At the ML-r²SCAN+rVV10 level, Bi1 F1 Mn1 Te2 (space group Pnma) (calculated at 300 K) shows a phonon thermal conductivity of the isotopically pure crystal of 1.07 W/m-K.
According to ML-r²SCAN+rVV10, Sr₂Zn₃Cd₄S₉ (strontium zinc cadmium sulfide) (space group R3m) (calculated at 300 K) has a phonon thermal conductivity of the isotopically pure crystal of 1.90 W/m-K.
At the ML-r²SCAN level, Bi10 Dy3 Rb5 Te25 Y2 (space group P-4m2) (temperature: 300) shows an isotopically pure average lattice thermal conductivity at 300 K (r2SCAN, BTE) of 0.60 W/m-K.
According to ML-r²SCAN+rVV10, InO2 (space group C2/c) has an isotopically pure average lattice thermal conductivity at 300 K (r2SCAN, BTE) of 11.5 W/m-K.
According to ML-r²SCAN, Ge5 Si4 Sn1 (space group I-4) (temperature: 300) has an isotopically pure average lattice thermal conductivity at 300 K (r2SCAN, BTE) of 46 W/m-K.
According to ML-r²SCAN+rVV10, Cd₂WSe₄ (cadmium tungsten selenide) (space group I-4) has an isotopically pure average lattice thermal conductivity at 300 K (r2SCAN, BTE) of 1.90 W/m-K.
At the ML-r²SCAN level, PtSnO₄ (platinum tin oxide) (space group P2₁2₁2) (temperature: 300) shows an isotopically pure average lattice thermal conductivity at 300 K (r2SCAN, BTE) of 23.0 W/m-K.
According to ML-r²SCAN+rVV10, CsSr7NpGe21Se30 (space group P21/c) (temperature: 300) has an isotopically pure average lattice thermal conductivity at 300 K (r2SCAN, BTE) of 0.64 W/m-K.
According to ML-r²SCAN, chalcopyrite BeSnP₂ (calculated at 300 K) has a phonon thermal conductivity of the isotopically pure crystal of 40 W/m-K.
At the ML-r²SCAN+rVV10 level, MnLa₂Te₄ (manganese lanthanum telluride) (space group C2/m) shows an isotopically pure average lattice thermal conductivity at 300 K (r2SCAN, BTE) of 1.25 W/m-K.
According to ML-r²SCAN, ScLuO₃ (scandium lutetium oxide) (space group Pnma) (calculated at 300 K) has a phonon thermal conductivity of the isotopically pure crystal of 3.01 W/m-K.
At the ML-r²SCAN level, Fe1 O4 Sb1 (space group P-1) shows an isotopically pure average lattice thermal conductivity at 300 K (r2SCAN, BTE) of 11.8 W/m-K.